All results below come from a machine-learned surrogate that estimates what the named method would give; none is a calculation or measurement. Some random noise has been added.

The table lists the ML-HSE06 pair dissociation energy (energy needed to split the neutral pair into isolated neutral defects) for Br occupying one Si site as a nearest neighbour of substitutional Bi on the Si site in SiGe (F-43m) as about 0.6 eV.
ML-r2SCAN puts the separation energy per unit area (after relaxation, impurity kept on the side that minimizes the energy) for the Cu(111)/tugarinovite-type MoO2(010) interface with C at 0.17 monolayer coverage (remark: not checked against measurements) at about 1.3 J/m².
For Bi on the Ge sublattice located at the Ge(001)/Li boundary (remark: an idealized interface), the interface segregation energy at the ML-r2SCAN level of theory is -1.5 eV.
This section concerns the nearest-neighbour configuration of P on the Te sublattice and substitutional Sb on the Te site in CdTe, whose complex binding energy (sum of the two neutral formation energies minus that of the neutral pair) in ML-HSE06 is 0.6 eV.
